Formula  Space group  Method  ρ_calc [g cm⁻³]
triclinic Rb₄V₄Ag₂PSe₁₁  #2  ML-r²SCAN  4.37